Machine-learning estimates, not calculations

When Fm-3m ZrB12(100) on Pbca HfO2(001) is calculated with estimated r²SCAN+rVV10 (remark: this method failed a lab check: work of separation), the W_sep is 2.44 J/m².

When the Y(0001)/scheelite-structured BaWO4(101) interface is calculated with estimated r²SCAN+rVV10 (remark: this method failed a lab check: a work of adhesion's change between two substrates), the W_sep is 0.99 J/m².

We ran estimated r²SCAN+rVV10 on orthorhombic V3B4(001) on a tetragonal NbP(001) substrate and found that its W_sep is 4.37 J/m².

When orthorhombic HfSi(210) on a tetragonal BaSe3(001) substrate is calculated with estimated r²SCAN+rVV10 (remark: this method failed a lab check: work of separation), the W_sep is 1.78 J/m².

We ran estimated r²SCAN+rVV10 on cubic Al(111) on a TiSi2(010) [Cmcm] substrate and found that its W_sep is 2.93 J/m².

We ran estimated r²SCAN+rVV10 on hexagonal Tl(10-11) on an orthorhombic BeSiN2(010) substrate (remark: this method failed a lab check: work of separation) and found that its W_sep is 0.77 J/m².

When cubic Ni(100) on a tetragonal Sr2ZnN2(001) substrate is calculated with estimated r²SCAN+rVV10 (remark: this method failed a lab check: work of separation), the W_sep is 1.16 J/m².

When Im-3m Mo(110) on Fm-3m LaN(100) is calculated with estimated r²SCAN+rVV10 (remark: this method failed a lab check: work of separation), the W_sep is 2.4 J/m².